Estimates, from a fitted model

# ML-estimated highest phonon frequency ω_max [cm-1]; ML-estimated enthalpy of formation [eV/atom]; ML-estimated volume per atom [Å³]
Ta3C2 665, -0.72, 12.6
NbSnAs 270, -0.45, 19.2
Ba0.21Sr0.79MoO4 893, -2.68, 14.9
KTm8 142, -0.03, 33
Ta3Br8 280, -1.03, 27
Hf6C2B 671, -0.75, 16.0
Sr2Mo2As2O11 944, -2.23, 14.6
Tl9Cr2Te2As3Se17 309, -0.29, 28
LiAsH6 2024, 0.00, 10.9
Nb4Fe9Cl3O27 917, -1.89, 13.8
HRb3(IrO3)2 1325, -1.28, 16.5
CsAgBr3 183, -1.10, 33
SrMn2Na4ZnO8 648, -2.10, 11.8
TbZn3FeAs3O7 707, -1.76, 14.8
CaSrFe0.97Te0.89O6 747, -2.36, 12.2
Zr0.94Y0.06 185, -0.06, 24
EuGa3Dy4O12 735, -3.28, 13.1
Ba3ZnInSnAs5 233, -0.83, 29
Cs3NiH5 1427, -0.29, 23
Sr2ReMnO6 735, -2.52, 12.7
LaPH5CO7 2985, -1.89, 10.8
Sr5Ta0.06Nb3.94O15 874, -3.22, 13.3